Task: estimate the ML-r²SCAN result for Sr5AsPH16Ru4 (No. 2) (at 300 K).
Answer: κ_L (isotopically pure) 2.3 W/(m K)